Machine-learning estimates, not calculations

| Compound | Theory | Remark | W_sep [J/m^2] |
|---|---|---|---|
| Dy(0001) (P63/mmc) with a Th(111) (Fm-3m) overlayer | ML-r²SCAN+rVV10 | - | 2.45 |
| CuCrO2(01-12) (R-3m) with a Ti3Se4(10-10) (P63/m) overlayer | ML-r²SCAN+rVV10 | this method failed a lab check: work of separation | 1.29 |
| SnSe(100) (Pnma) with a NbSe2(0001) (P63/mmc) overlayer | ML-r²SCAN+rVV10 | this method failed a lab check: work of separation | 0.48 |
| Y(0001) on BN(110) (zinc blende structure) | ML-r²SCAN+rVV10 | this method failed its lab check | 2.1 |
| SrHfO3(001) (Pnma) with a ScGe2(021) (Cmcm) overlayer | ML-r²SCAN+rVV10 | this method failed a lab check: work of separation | 1.12 |
| Fd-3m YPt2(111) on P-6m2 MoC(10-10) | ML-r²SCAN+rVV10 | - | 3.9 |
| Ti5Se4(100) (I4/m) with an In(110) (I4/mmm) overlayer | ML-r²SCAN+rVV10 | - | 1.07 |
| Hf5Ge3(10-10) (P63/mcm) with a Nb2AlC(0001) (P63/mmc) overlayer | ML-r²SCAN+rVV10 | - | 4.4 |
| Fm-3m Ca(100) on Fm-3m YSe(100) | ML-r²SCAN+rVV10 | - | 1.03 |
| Ti(0001)/MoSi-terminated A15-type Mo3Si(001) | ML-r²SCAN+rVV10 | this method has passed no lab check, and failed one on pairs that react | 4.75 |
| SrTl(110) (Pm-3m) with a Pd3Sn(111) (Pm-3m) overlayer | ML-r²SCAN+rVV10 | - | 2.06 |
| Pd(100) (Fm-3m) with a ZrC(100) (Fm-3m) overlayer | ML-r²SCAN+rVV10 | - | 3.19 |